Machine-learning estimates, not calculations

Formula; Space group; System; Functional; Result
zinc-blende GaAs; F-43m; extra Ni atom between lattice sites paired with one Se atom in place of a host As atom at nearest-neighbour distance; ML-predicted HSE06; Fermi-level-dependent binding energy at the conduction band's bottom 0.04 eV
wurtzite ZnO; P63mc; Cu_Zn substitutional defect adjacent to Ni on the Zn sublattice; surrogate HSE06; binding energy for E_F pinned at mid-gap 0.11 eV
anatase TiO2; -; Na_Ti substitutional defect adjacent to Nb substituting for Ti; ML-predicted HSE06; binding energy (attraction positive) for Na_Ti(+1) + Nb_Ti(+1) → Na_Ti–Nb_Ti(+2) 0.02 eV
hexagonal La2O3; P-3m1; C_La-Sr_La complex; surrogate HSE06; binding energy (positive if they attract) (C_La(+2) + Sr_La(-1) → C_La–Sr_La(+1)) 0.68 eV
2H-MoS2; P63/mmc; As on S's site next to N on S's site; ML-HSE06; binding energy for E_F pinned at the valence band's top 0.52 eV
3C-SiC; -; Ag-on-C substitution paired with one Mg atom in place of a host Si atom at nearest-neighbour distance; ML-estimated HSE06; binding energy in the neutral charge state 3.21 eV
c-Si; -; Al on Si's site next to Au on Si's site; ML-estimated HSE06; binding energy (positive if they attract) (Fermi level at the conduction band's bottom) 0.31 eV
β-Ga2O3; -; silver at a gallium site next to a silicon atom occupying a gallium site; surrogate HSE06; binding energy (positive if they attract) (between neutral defects) 3.35 eV